crystal	functional	Ev(BP) - Ev(HfSe2) [eV]
F-43m BP(100) on P-3m1 HfSe2(0001)	ML-r2SCAN+rVV10 with HSE06 band edges	0.02